Rough figures, taken from calculations and perturbed at random

{"compound": "monoclinic hafnium dioxide", "space_group": "P21/c", "system": "S_O-Cu_i pair", "method": "approximate HSE06", "remark": "S_O–Cu_i(+6) may not be converged; a level of S_O–Cu_i may be missing", "transition level below conduction band (+6/+4) [eV]": 4.35}